Learned estimates of DFT results for materials that may not exist (not simulated directly):

Na2Nb2SeS3 (P3m1, no. 156) | ML-r2SCAN | cohesive energy Ec including the spin-orbit interaction 4.64 eV/atom
Ba7SrDyTm7F40 (R-3, no. 148) | ML-r2SCAN | cohesive energy Ec including the spin-orbit interaction 5.85 eV/atom
BaMgAu4Ge2 (R-3m, no. 166) | ML-r2SCAN | cohesive energy Ec including the spin-orbit interaction 3.63 eV/atom
PdAg2Au (R-3m, no. 166) | ML-r2SCAN | cohesive energy Ec including the spin-orbit interaction 3.43 eV/atom